Estimates, from a fitted model

# ML-estimated band gap [electron-volts]; ML-estimated high-frequency dielectric constant; ML-estimated shear modulus μ [GPa]; ML-estimated volume per atom V₀ [Å³]; ML-estimated thermal conductivity [W/(m K)]
Pb$_{0.4}$Ca$_{0.3}$Sr$_{0.06}$Ba$_{0.24}$MoO$_4$ = 3.50, 4.23, 29.6, 14.67, 1.8
InHg4As0.8Br5.2 = 2.21, 5.4, 8.6, 30.4, 0.32
LiTl0.7N0.3H3I (Cmc21) = 3.12, 3.73, 6.2, 19.18, 0.76
Lu$_2$S$_{0.95}$Se$_{0.05}$O$_2$ = 4.50, 4.70, 73, 15.54, 6.4
Ba$_4$Ga$_{4.9}$Al$_{0.1}$CuSe$_{12}$ = 1.83, 5.7, 19.6, 27.7, 0.67
LiLaSiSe$_4$ = 2.77, 6.1, 19.4, 24.9, 1.0
Ca$_2$Ni(AlO$_3$)$_2$ = 3.96, 3.06, 51, 12.48, 3.0
Ba$_5$Ti$_4$O$_{13}$ = 3.38, 4.88, 57, 13.78, 2.2